Estimates for ideal, clean interfaces

Rh(001) on Ta-terminated Ta2AlC(0001) | ML-predicted r²SCAN+rVV10 (remark: this method has passed no lab check, and failed one on pairs that react) | work of separation 6.68 J m⁻²
RuP2(101) (Pnnm)/CsPbBr3(010) (Pnma) interface | ML-predicted r²SCAN+rVV10 | work of separation 0.61 J m⁻²
Ru(0001) (P6_3/mmc)/Ba5Ta4O15(0001) (P-3m1) interface | ML-predicted r²SCAN+rVV10 (remark: this method failed a lab check: work of separation) | work of separation 0.57 J m⁻²
Pt2Si(101) (I4/mmm)/GaS(0001) (P6_3/mmc) interface | ML-predicted r²SCAN+rVV10 (remark: this method failed a lab check: work of separation) | work of separation 0.52 J m⁻²
Fm-3m RbI(100) on Fd-3m Si(110) | ML-predicted r²SCAN+rVV10 | work of separation 0.29 J m⁻²
NbO(110) (Pm-3m)/ZrO2(100) (P4_2/nmc) interface | ML-predicted r²SCAN+rVV10 (remark: this method failed a lab check: work of separation) | work of separation 1.59 J m⁻²
CoSn(20-21) (P6/mmm)/Ti2InN(0001) (P6_3/mmc) interface | ML-predicted r²SCAN+rVV10 | work of separation 3.99 J m⁻²
WB(001) (I4_1/amd)/TbMg(110) (Pm-3m) interface | ML-predicted r²SCAN+rVV10 | work of separation 3.18 J m⁻²
Cu3Ge(001) (Pmmn)/CoSn(10-10) (P6/mmm) interface | ML-predicted r²SCAN+rVV10 | work of separation 3.04 J m⁻²
TmTl(100) (Pm-3m)/HfO2(010) (Pbca) interface | ML-predicted r²SCAN+rVV10 (remark: this method failed a lab check: work of separation) | work of separation 3.03 J m⁻²
Li(110) (Im-3m)/Ta2N(11-2-1) (P-31m) interface | ML-predicted r²SCAN+rVV10 | work of separation 2.41 J m⁻²
TaRuSb(110) (F-43m)/AlSb(110) (F-43m) interface | ML-predicted r²SCAN+rVV10 | work of separation 2.31 J m⁻²
Li(111) (Im-3m)/Hf(0001) (P6_3/mmc) interface | ML-predicted r²SCAN+rVV10 | work of separation 1.84 J m⁻²
HfS3(001) (P2_1/m)/InSe(0001) (R3m) interface | ML-predicted r²SCAN+rVV10 | work of separation 0.28 J m⁻²
Rh(111) on VB(101) | ML-predicted r²SCAN+rVV10 (remark: this method has passed no lab check, and failed one on pairs that react) | work of separation 4.78 J m⁻²
P63/mmc Tc(0001) on P63/mmc Ti(10-11) | ML-predicted r²SCAN+rVV10 | work of separation 5.08 J m⁻²